These calculated values have been blurred a little, so none is exact

[approximate HSE06] θ-Al2O3, H_i interstitial: transition level above valence band (+1/-1) = 4.41 eV